Machine-learning estimates, not calculations

ML-predicted r²SCAN+rVV10 predicts that Ba(110) bonded to TiSi(001) (remark: this method has passed no lab check, and failed one on pairs that react) has a work of separation of 1.55 J/m².

ML-predicted r²SCAN+rVV10 gives Pnma TiSi(001) on P213 OsSi(110) (remark: this method failed a lab check: work of separation) a work of separation of 3.79 J/m².

ML-predicted r²SCAN+rVV10 predicts that Im-3m Ta(110) on P213 RuGe(100) (remark: this method failed a lab check: work of separation) has a work of separation of 4.47 J/m².

ML-predicted r²SCAN+rVV10 predicts that cubic ZrRu(110) with a tetragonal MnIr(112) overlayer has a work of separation of 4.33 J/m².

ML-predicted r²SCAN+rVV10 gives cubic HfMo₂(110) with a cubic Nb₃Sn(110) overlayer a work of separation of 6.26 J/m².

ML-predicted r²SCAN+rVV10 predicts that P213 CoSi(110) on P63/mmc Hf(10-11) has a work of separation of 4.14 J/m².

ML-predicted r²SCAN+rVV10 predicts that rhombohedral BiAlO₃(11-20) with a trigonal La₂O₃(01-11) overlayer has a work of separation of 1.34 J/m².

ML-predicted r²SCAN+rVV10 gives rhombohedral RbHoS₂(10-14) with an orthorhombic BiTaO₄(010) overlayer a work of separation of 0.48 J/m².